Machine-learning estimates, not calculations

estimated HSE06 run on monoclinic HfO2, Re on Hf's site next to interstitial N finished: association energy for Re_Hf(+3) + N_i(+3) → Re_Hf–N_i(+6) = -1.76 eV
ML-HSE06 run on bixbyite Y2O3, Ge_Y-In_Y pair finished: complex binding energy for total charge -1 = 0.16 eV
estimated HSE06 run on rutile GeO2, phosphorus substituting for germanium paired with zinc in place of one germanium atom (remark: shallow levels aren't counted) finished: E(0/-1) − E_VBM = 0.95 eV
ML-estimated HSE06 run on monoclinic ZrO2, Mo at a site normally held by Zr and C on the Zr sublattice side by side finished: binding energy (attraction positive) for C_Zr(+2) + Mo_Zr(+2) → C_Zr–Mo_Zr(+4) = 0.16 eV
ML-HSE06 run on wurtzite GaN, Ba substituting for Ga adjacent to the Ga_i defect (remark: shallow levels aren't counted) finished: transition level above valence band (+2/0) = 2.85 eV
ML-estimated HSE06 run on sapphire (Al2O3), Zn substituting for Al as a nearest neighbour of O at an interstitial site finished: energy lowering upon pairing, Zn_Al(+1) + O_i(+1) → Zn_Al–O_i(+2) = 0.37 eV
ML-estimated HSE06 run on orthorhombic Si2N2O, nearest-neighbour configuration of C substituting for N and Mn at an interstitial site finished: binding energy associated with C_N(0) + Mn_i(+1) → C_N–Mn_i(+1) = 1.99 eV
surrogate HSE06 run on α-quartz SiO2, complex of Ge replacing a Si atom and Sc replacing a Si atom (remark: shallow levels aren't counted) finished: ε(0/-1) above the valence band maximum = 1.52 eV
ML-estimated HSE06 run on zinc-blende GaAs, Be_Ga-P_Ga pair finished: binding energy (positive if they attract) (Be_Ga(-1) + P_Ga(+2) → Be_Ga–P_Ga(+1)) = 0.53 eV
ML-estimated r2SCAN run on AlN in P63mc, diffusing Ti interstitials in charge state +3, wurtzite finished: migration energy = 1.97 eV
ML-HSE06 run on HfZrO4 in Pc, Fe on Hf's site next to Sc on Hf's site, an ordered alloy finished: complex binding energy, Fe_Hf(0) + Sc_Hf(-1) → Fe_Hf–Sc_Hf(-1) = 0.12 eV
surrogate HSE06 run on 3C-SiC, interstitially diffusing Nb in charge state 0 finished: migration energy = 1.82 eV
ML-HSE06 run on diamond-cubic Ge in Fd-3m, Mg_Ge-N_i complex finished: pair binding energy at total charge -1 = 1.28 eV
estimated HSE06 run on cubic BAs in F-43m, complex of germanium replacing a boron atom and silicon replacing an arsenic atom finished: binding energy (positive if they attract) (Fermi level at the conduction band's bottom) = 0.67 eV
ML-HSE06 run on SiGe, ordered as zinc blende (the real alloy is random), single In atom replacing Ge and one Sb atom in place of a host Si atom side by side finished: binding energy (positive if they attract) (between neutral defects) = 1.6 eV
ML-HSE06 run on zinc-blende ZnTe, Si_Zn substitution paired with zirconium in place of one zinc atom finished: energy lowering upon pairing, Si_Zn(0) + Zr_Zn(0) → Si_Zn–Zr_Zn(0) = 0.43 eV
estimated HSE06 run on rhombohedral LaAlO3 in R-3c, Na_La-Ta_Al complex (remark: shallow levels aren't counted) finished: position of the +1/0 level above the VBM = 0.23 eV
surrogate HSE06 run on tetragonal SrTiO3 in I4/mcm, Sc at a site normally held by Ti in the first coordination shell of the Li interstitial finished: binding energy (positive if they attract) (between neutral defects) = 2.99 eV
estimated HSE06 run on beta-Si3N4 in P63/m, Na substituting for Si immediately neighbouring Ge at a site normally held by Si (remark: shallow levels aren't counted) finished: 0/-1 charge-state transition energy above the VBM = 1.03 eV
ML-HSE06 run on zinc-blende ZnSe, extra, interstitial Co atom beside substitutional Na on the Zn sublattice (remark: shallow levels aren't counted) finished: energy of the +1/0 transition above the valence band top = 0.79 eV
ML-HSE06 run on zircon, ZrSiO4, copper on the silicon site beside substitutional boron on the zirconium sublattice finished: binding energy of the complex formed via B_Zr(+1) + Cu_Si(0) → B_Zr–Cu_Si(+1) = 1.62 eV
ML-predicted HSE06 run on rutile (TiO2), nearest-neighbour configuration of the C_O substitutional defect and one Fe atom in an interstitial position (remark: shallow levels aren't counted) finished: thermodynamic charge transition level (+7/+6) from the valence band = 1.91 eV
surrogate HSE06 run on zinc-blende ZnS in F-43m, Si_Zn-Y_Zn pair finished: energy lowering upon pairing, Si_Zn(+2) + Y_Zn(+1) → Si_Zn–Y_Zn(+3) = -0.63 eV
estimated HSE06 run on diamond cubic Si in Fd-3m, V_Si-Fe_i complex finished: binding energy for E_F pinned at the valence band's top = 1.27 eV
estimated HSE06 run on InGaZnO4 in P2/m, Ge atom occupying a Zn site next to a Nb atom occupying a Zn site, an ordered alloy (remark: shallow levels aren't counted) finished: CBM-referenced depth of ε(+4/+3) = 0.95 eV
estimated HSE06 run on zinc-blende GaP in F-43m, 1NN complex of substitutional S on the P site with the Y_Ga substitutional defect finished: binding energy of the +1 complex = 0.24 eV
surrogate r2SCAN run on Ti in P63/mmc, Na substituting Ti and migrating via a Ti vacancy, hcp finished: energy barrier for diffusion (excluding formation) = 0.86 eV
estimated HSE06 run on 2H-WSe2, O on the Se site next to a Ni interstitial (remark: shallow levels aren't counted) finished: transition level above valence band (+1/0) = 0.74 eV
ML-estimated HSE06 run on hexagonal La2O3, complex of Cl at an interstitial site and Zr substituting for La at nearest-neighbour separation (remark: shallow levels aren't counted) finished: +3/+2 level relative to the VBM = 0.25 eV